At the ML-r2SCAN+rVV10 level, the SnO2(100) (rutile structure)/Cr(110) interface (remark: this method failed a lab check) shows a reversible work per unit area to separate the interface into two free surfaces of 3.60 J/m^2.
According to ML-r2SCAN+rVV10, Na(110) on Ga2O3(100) (β-gallia structure) (remark: this method failed a lab check) has a reversible work per unit area to separate the interface into two free surfaces of 0.73 J/m^2.
At the ML-r2SCAN+rVV10 level, the B-terminated AlB2(10−14) (aluminium diboride structure)/TiN(001) interface (remark: this method failed a lab check) shows a reversible work per unit area to separate the interface into two free surfaces of 1.66 J/m^2.
At the ML-r2SCAN+rVV10 level, the W-terminated W2B(001) (CuAl2 structure)/Sb(0001) interface (remark: this method failed a lab check) shows a reversible work per unit area to separate the interface into two free surfaces of 2.12 J/m^2.
According to ML-r2SCAN+rVV10, Cu3Au(111) on N-ended Ta2N(0001) (ε-Fe2N structure) (remark: this method failed a lab check) has a reversible work per unit area to separate the interface into two free surfaces of 1.71 J/m^2.
According to ML-r2SCAN+rVV10, the TiSi2(111) (C49 structure)/Pd(001) interface (remark: this method failed a lab check) has a reversible work per unit area to separate the interface into two free surfaces of 4.33 J/m^2.
According to ML-r2SCAN+rVV10, Re(0001) on B-ended Mo2B(001) (CuAl2 structure) (remark: this method failed a lab check) has a reversible work per unit area to separate the interface into two free surfaces of 5.27 J/m^2.
At the ML-r2SCAN+rVV10 level, the LaGaO3(100) (orthorhombic perovskite structure)/Os(0001) interface (remark: this method failed a lab check) shows a reversible work per unit area to separate the interface into two free surfaces of 1.77 J/m^2.
At the ML-r2SCAN+rVV10 level, the PdCoO2(01−12) (delafossite structure)/CuZn(110) interface (remark: this method failed a lab check) shows a reversible work per unit area to separate the interface into two free surfaces of 1.99 J/m^2.
At the ML-r2SCAN+rVV10 level, the Al2O3(0001) (corundum structure)/AgMg(110) interface (remark: this method failed a lab check) shows a reversible work per unit area to separate the interface into two free surfaces of 1.49 J/m^2.
At the ML-r2SCAN+rVV10 level, the B-terminated ZrB2(0001) (aluminium diboride structure)/Sc(0001) interface (remark: this method failed a lab check) shows a reversible work per unit area to separate the interface into two free surfaces of 6.08 J/m^2.
According to ML-r2SCAN+rVV10, the Si-terminated Mo3Si(110) (A15 structure)/Be(0001) interface (remark: this method failed a lab check) has a reversible work per unit area to separate the interface into two free surfaces of 3.15 J/m^2.
At the ML-r2SCAN+rVV10 level, Cr(110) on Ti-ended TiB2(0001) (aluminium diboride structure) (remark: this method failed a lab check) shows a reversible work per unit area to separate the interface into two free surfaces of 4.75 J/m^2.
According to ML-r2SCAN+rVV10, the Si-terminated Mo3Si(110) (A15 structure)/W(110) interface (remark: this method failed a lab check) has a reversible work per unit area to separate the interface into two free surfaces of 4.65 J/m^2.
At the ML-r2SCAN+rVV10 level, the Al2O3(100) (β-gallia structure)/Ca(111) interface (remark: this method failed a lab check) shows a reversible work per unit area to separate the interface into two free surfaces of 0.55 J/m^2.
According to ML-r2SCAN+rVV10, V(110) on GeO2(0001) (quartz structure) (remark: this method failed a lab check) has a reversible work per unit area to separate the interface into two free surfaces of 3.55 J/m^2.
At the ML-r2SCAN+rVV10 level, the MoN(0001) (δ-MoN structure)/NiAl(110) interface (remark: this method failed a lab check) shows a reversible work per unit area to separate the interface into two free surfaces of 3.00 J/m^2.
According to ML-r2SCAN+rVV10, the VSi2(11−21) (C40 structure)/CuZn(110) interface (remark: this method failed a lab check) has a reversible work per unit area to separate the interface into two free surfaces of 2.75 J/m^2.
According to ML-r2SCAN+rVV10, the LiCl(001) (rock salt structure)/NiAl(110) interface (remark: this method failed a lab check) has a reversible work per unit area to separate the interface into two free surfaces of 0.25 J/m^2.
According to ML-r2SCAN+rVV10, the LiF(110) (rock salt structure)/Mo(110) interface (remark: this method failed a lab check) has a reversible work per unit area to separate the interface into two free surfaces of 0.69 J/m^2.
At the ML-r2SCAN+rVV10 level, the B-terminated TiB2(0001) (aluminium diboride structure)/Co(0001) interface (remark: this method failed a lab check) shows a reversible work per unit area to separate the interface into two free surfaces of 5.01 J/m^2.
According to ML-r2SCAN+rVV10, TiAl(101) on RhSi(001) (FeSi structure) (remark: this method failed a lab check) has a reversible work per unit area to separate the interface into two free surfaces of 3.42 J/m^2.
At the ML-r2SCAN+rVV10 level, La(001) on LaInO3(001) (orthorhombic perovskite structure) (remark: this method failed a lab check) shows a reversible work per unit area to separate the interface into two free surfaces of 2.87 J/m^2.
At the ML-r2SCAN+rVV10 level, the B-terminated NbB2(0001) (aluminium diboride structure)/Sr(111) interface (remark: this method failed a lab check) shows a reversible work per unit area to separate the interface into two free surfaces of 2.95 J/m^2.
At the ML-r2SCAN+rVV10 level, CuPd(110) on InTaO4(010) (wolframite structure) (remark: this method failed a lab check) shows a reversible work per unit area to separate the interface into two free surfaces of 1.40 J/m^2.
According to ML-r2SCAN+rVV10, the ZrSiO4(101) (zircon structure)/Cd(0001) interface (remark: this method failed a lab check) has a reversible work per unit area to separate the interface into two free surfaces of 0.79 J/m^2.
At the ML-r2SCAN+rVV10 level, the MgF2(101) (rutile structure)/La(001) interface (remark: this method failed a lab check) shows a reversible work per unit area to separate the interface into two free surfaces of 0.83 J/m^2.
According to ML-r2SCAN+rVV10, the Nb2O5(110) (B-type pentoxide structure)/Zn(0001) interface (remark: this method failed a lab check) has a reversible work per unit area to separate the interface into two free surfaces of 0.64 J/m^2.
At the ML-r2SCAN+rVV10 level, Nb(110) on RuSi(110) (caesium chloride structure) (remark: this method failed a lab check) shows a reversible work per unit area to separate the interface into two free surfaces of 4.43 J/m^2.
According to ML-r2SCAN+rVV10, the VN(001) (rock salt structure)/Cu(001) interface (remark: this method failed a lab check) has a reversible work per unit area to separate the interface into two free surfaces of 1.88 J/m^2.
According to ML-r2SCAN+rVV10, the SnO(001) (litharge structure)/CuZn(110) interface (remark: this method failed a lab check) has a reversible work per unit area to separate the interface into two free surfaces of 0.92 J/m^2.
According to ML-r2SCAN+rVV10, the TaN(110) (rock salt structure)/RuAl(110) interface (remark: this method failed a lab check) has a reversible work per unit area to separate the interface into two free surfaces of 4.15 J/m^2.